These calculated values have been blurred a little, so none is exact

With approximate HSE06, we obtain for one Cd atom in place of a host Ga atom and As at a site normally held by N on neighbouring sites in wurtzite GaN in P63mc (remark: As_N–Cd_Ga can rearrange into a lower defect) a complex binding energy, As_N(0) + Cd_Ga(0) → As_N–Cd_Ga(0) of 0.54 eV. With approximate HSE06, we obtain for the Ti_Al-Y_Al pair in wurtzite AlN a binding energy (positive if they attract) (Ti_Al(+1) + Y_Al(0) → Ti_Al–Y_Al(+1)) of 0.19 eV. Calculations on diffusing Ni interstitials, q = 0 in WS2 in P63/mmc (bulk 2H) with approximate HSE06 yield an energy barrier for diffusion (excluding formation) (within the (0 0 1) plane) of 0.86 eV. Calculations on a nearest-neighbor pair of a C atom occupying an O site and Al substituting for In in c-In2O3 with approximate HSE06 (remark: Al_In–C_O(+6) may not be converged) yield an energy of the +6/+4 transition below the conduction band bottom of 1.71 eV. Calculations on a nearest-neighbor pair of Hf on the Al site and substitutional Hf on the Al sublattice in rhombohedral LaAlO3 with approximate HSE06 (remark: the host may rearrange around Hf_Al–Hf_Al(0)) yield a depth of the +2/0 level below the CBM of 0.3 eV. With approximate HSE06, we obtain for an interstitial H atom as a nearest neighbour of the Mg_C substitutional defect in diamond (C) a binding energy (positive if they attract) (between neutral defects) of 3.27 eV. Calculations on the O vacancy paired with interstitial H in α-quartz GeO2 in P3121 with approximate HSE06 (remark: v_O–H_i(+3) may not be converged) yield a binding energy (positive if they attract) (v_O(+2) + H_i(+1) → v_O–H_i(+3)) of -0.75 eV. Calculations on Fe_Al + V_Al complex carrying total charge -3 in θ-Al2O3 (unpaired electrons: 5) with approximate HSE06 yield a migration barrier (along [0 1 0]) of 2.38 eV. With approximate HSE06, we obtain for the Cl-on-O substitution next to Ge on the Zr sublattice in monoclinic ZrO2 (remark: Cl_O–Ge_Zr(+5) may not be converged; the host may rearrange around Cl_O–Ge_Zr(+5); the host may rearrange around Cl_O(+3)) a binding energy when E_F lies at the host's own trapped hole's level of 0.94 eV. With approximate HSE06, we obtain for S on As's site next to a vacancy of Ga in zinc-blende GaAs in F-43m (remark: v_Ga can rearrange into a lower defect) an energy lowering upon pairing, S_As(+1) + v_Ga(-2) → S_As–v_Ga(-1) of 1.08 eV. Calculations on a single H interstitial adjacent to the V_O defect in orthorhombic Si2N2O with approximate HSE06 (remark: the host may rearrange around v_O–H_i(-3); at or just beyond a band edge in HSE06) yield a -2/-3 level, VBM-referenced of 7.06 eV. Calculations on the Hf_Y substitutional defect in the first coordination shell of the Al_Y substitutional defect in bixbyite Y2O3 with approximate HSE06 yield a binding energy (positive if they attract) (Al_Y(0) + Hf_Y(0) → Al_Y–Hf_Y(0)) of 0.2 eV. Calculations on B(Si) diffusing via V(Si) in charge state 0 in SiC (4H, unpaired electrons: 1) with approximate HSE06 yield a diffusion barrier (within the (0 0 1) plane) of 7.35 eV. With approximate HSE06, we obtain for Al on the Zn sublattice as a nearest neighbour of Al occupying one Zn site in zinc-blende ZnS a neutral-state association energy of 0.03 eV. Calculations on an Y_Hf substitution next to an extra, interstitial fluorine atom in monoclinic HfO2 with approximate HSE06 (remark: the host may rearrange around Y_Hf–F_i(-1); Y_Hf–F_i can rearrange into a lower defect; the host may rearrange around F_i(0); F_i can rearrange into a lower defect) yield a binding energy (positive if they attract) (Y_Hf(-1) + F_i(0) → Y_Hf–F_i(-1)) of 0.21 eV. With approximate HSE06, we obtain for S on As's site next to a vacancy of Ga in In0.5Ga0.5As, with In and Ga in alternate (001) planes (the real alloy is mostly random) (remark: S_As–v_Ga(0) may not be converged; v_Ga can rearrange into a lower defect) a neutral-state association energy of 1.68 eV.